Rough figures, taken from calculations and perturbed at random.

Within the approximate r2SCAN meta-GGA approximation, the lowest energy found relative to the nearest-neighbour configuration for defects 3.75 Å apart in charge state +1 for the (F_O–Ge_Zr) defect complex in monoclinic ZrO2 takes the value 0.26 eV.
This section concerns the Mn impurity in Cu at T = 900 K, whose segregation energy at the most favorable site in approximate r2SCAN meta-GGA is about -0.40 eV.
Using approximate HSE06 hybrid DFT, we find that the pairing energy (neutral pair from neutral constituents, positive if bound) for the (N_O–Zr_La) defect complex in hexagonal La2O3 (P-3m1) (remark: a level of Zr_La(0) may be missing) is about 2.82 eV.
The approximate r2SCAN meta-GGA functional places the energy of the highest-lying transition state in which the impurity atom moves for In migration by the vacancy mechanism in CaF2 (Fm-3m, fluorite-type, on Ca's site, paired with a vacancy of Ca, charge -1) at about 2.4 eV.
We report the approximate r2SCAN+rVV10 work of interfacial separation for R-3m Bi(01-12) on Fm-3m YN(100) (remark: this method failed a lab check: work of separation) as about 1.1 J/m^2.
Here the dopant segregation energy referenced to the bulk for S for Si in the film (site 5, with 6 Ti and 2 Si as neighbours) at a contact of amorphous Ti0.50Si0.50 on Si, sample 6 is given by approximate HSE06 + spin-orbit coupling as -2.88 eV.
For the (Y_Hf–Y_Zr) defect complex in ordered Hf0.5Zr0.5O2 (Pc, an ordered alloy), the metastable E_c − ε(0/−1) expected from approximate HSE06 hybrid DFT is about 4.87 eV.
As for cubic LaRu2(100) deposited on tetragonal BaTe3(001) (remark: this method failed a lab check: a barrier's change between two metals on one substrate), the p-SBH with approximate r2SCAN+rVV10 with HSE06 band edges comes out at about 1.06 eV.
System: the (F_O–Na_Zn) defect complex in zincite (ZnO); functional: approximate r2SCAN meta-GGA; lowest energy found relative to the nearest-neighbour configuration for defects 4.57 Å apart in charge state 0: 0.62 eV.
Q: What is the approximate HSE06 (Ansatz, on a learned potential's structure, mesh ang: 11.9) energy of segregation per defect for a Σ13(134) grain boundary in rhodium with sulfur segregated to interstitial site 3? A: about -2.88 eV.
In the case of migration of the Pd_Cu–V_Cu pair in Cu (Fm-3m, fcc), the solute–vacancy pair binding energy (negative = repulsive) from approximate r2SCAN meta-GGA is about 0.0 eV.
For a tetragonal AlInAs2(112) [zincblende (110)]/K2NiF4-type Ba2ZrS4(001) junction, approximate r2SCAN+rVV10 with HSE06 band edges gives the hole barrier from AlInAs2 into Ba2ZrS4 as about 0.85 eV.
Result for the (F_O–Si_Ga) defect complex in monoclinic Ga2O3, approximate HSE06 hybrid DFT level, pairing energy (neutral pair from neutral constituents, positive if bound): -0.68 eV.
Approximate HSE06 hybrid DFT barrier to migration along the (0 0 1) plane for Zn_i diffusion in BN (P63/mmc, hexagonal, charge state +2): about 0.3 eV.
Checked the approximate r2SCAN+rVV10 work of interfacial separation for Pm-3m TiIr3(110) on P-4m2 HgCdTe2(100) [zincblende (110)] (remark: this method failed a lab check: work of separation) and got about 1.72 J/m^2.
Next is Si0.5Ge0.5 on (001) Si with As substitution for either Ge or Si at the interface (1.69×10¹⁴ per cm²) (remark: the alloy is an ordered stand-in), where approximate HSE06 hybrid DFT puts the interfacial segregation energy (Si bulk reference) at 0.0 eV.
